Surrogate-model predictions for materials that may not exist:

Formula & Functional & Remark & n-type barrier height [eV] \\
\hline
single-layer α-In₂Se₃ (octahedral In down)/NbC(100) interface & ML-r2SCAN+rVV10 with HSE06 band edges & this method failed a lab check & -0.53 \\
monolayer WSSe (Se side down) on Hf(0001) & ML-r2SCAN+rVV10 with HSE06 band edges & this method failed a lab check & 0.75 \\
single-layer Bi₂Se₃/Pd(111) interface & ML-r2SCAN+rVV10 with HSE06 band edges & this method failed a lab check & -0.49 \\
monolayer ZrNCl on Rh(111) & ML-r2SCAN+rVV10 with HSE06 band edges & this method failed a lab check & 0.25 \\